README: all listed values are machine-learned estimates of what the stated method would give and should not be cited as calculations or measurements. Some random noise has been added.

For the Ti interstitial at the interface that Si(110) forms with ScGe (remark: an idealized interface), the best-site segregation energy at the ML-predicted r2SCAN level of theory is -2.43 eV.
The short answer is that the ML-predicted r2SCAN interface segregation energy (lowest-energy interface site minus semiconductor bulk site) for Nb at an interstitial site at the WNi4/Si(110) interface (remark: an idealized interface) is -1.8 eV.
Our ML-predicted r2SCAN estimate of the solute segregation energy (energy with the dopant at its preferred interface site less that with it in the semiconductor) for an interstitial N atom at the interface of Si(111) with an overlayer of TiAl3 (remark: an idealized interface) is -1.6 eV.
ML-predicted r2SCAN predicts the segregation energy (negative when the best interface site is more stable than a site inside the semiconductor) for an extra Li atom between lattice sites at the Si(111) face beneath a layer of Sc2Pt (remark: an idealized interface) to be 0.0 eV.
Property: segregation energy (final minus initial energy as the dopant leaves the semiconductor interior for the best interface site); system: a single Al atom replacing Ge in the interfacial region of LaCu2 (relaxed from COD 1524225)/Ge(110) (remark: an idealized interface); ML-predicted r2SCAN value: about -0.1 eV.
In the case of the Au/Ge(110) interface with substitutional As on the Ge site (remark: an idealized interface), the interface segregation energy (lowest-energy interface site minus semiconductor bulk site) from ML-predicted r2SCAN is about -0.89 eV.
With ML-predicted r2SCAN, the segregation energy (best interface site versus semiconductor bulk, negative values favour pile-up) for the Ga_Si substitutional defect at the buried interface of ScSi (CrB type)-covered SiGe(001) (remark: an idealized interface) is about -0.3 eV.
Within the ML-predicted r2SCAN approximation, the interface segregation energy (referenced to the dopant inside the semiconductor, negative if the best interface site attracts it) for an extra F atom between lattice sites located at the Ge(001)/amorphous Ho0.7Si0.3O1.41N0.16 boundary (remark: an idealized interface; a learned potential made the glass) takes the value about -2.45 eV.
